Approximate values from a learned model for possibly hypothetical materials (not first-principles results):

1. monoclinic LuRbGeS₄ (No. 4): ML-HSE06 predicted band gap Eg 3.54 eV
2. In0.75Al0.25P/ZnS on InP(110): ML-HSE06 + SOC (remark: this method failed a lab check) valence band offset Ev(In₀.₇₅Al₀.₂₅P) − Ev(ZnS) 0.50 eV
3. amorphous Zn50Sb36Hf14 oxide: ML-r²SCAN+rVV10 (remark: a learned potential made the glass) mass per unit volume 6.50 g cm⁻³
4. AlNbO₄(001) covered by cubic ZnS(110): ML-r²SCAN+rVV10 with HSE06 band edges valence band offset Ev(ZnS) − Ev(AlNbO₄) 2.24 eV
5. amorphous Te₀.₆₆Sb₀.₁₇S₀.₁₇: ML-r²SCAN+D3 (remark: a learned potential made the glass) ΔEf 0.03 eV atom⁻¹
6. tetragonal Sr₄AlP₄ (strontium aluminum phosphide) (No. 137), (001) face: ML-r²SCAN+rVV10 surface energy σ 0.59 J/m^2
7. cubic BaSr₃Au intermetallic (No. 221): ML-r²SCAN bulk modulus 17.7 GPa
8. monoclinic Ca₅Sc₇O₁₆ (calcium scandium oxide) (No. 10): ML-r²SCAN free-carrier plasma frequency 0.81 eV
9. monoclinic V₂MnCaBa₂O₁₄ (No. 15): ML-r²SCAN+U formation energy from the elements -2.29 eV atom⁻¹
10. monoclinic Ba₂YTe₄ (barium yttrium telluride) (No. 12): ML-PBEsol electrical resistivity at 300 K 70 uOhm cm
11. cubic Mg₇Lu₁₄As₂S₃₁ (No. 227): ML-DD-r²SCANH with spin-orbit coupling predicted band gap Eg 2.55 eV
12. amorphous Si₀.₆₂Hf₀.₃₈O₂: ML-r²SCAN+rVV10 (remark: a learned potential made the glass) mass per unit volume 4.62 g cm⁻³